Estimates for ideal, clean interfaces

{"compound": "cubic TaN (100)/cubic CsH (110) junction", "method": "ML-estimated r2SCAN+rVV10", "remark": "this method failed a lab check: work of separation", "ideal work of separation (W_sep) [J m⁻²]": 0.4}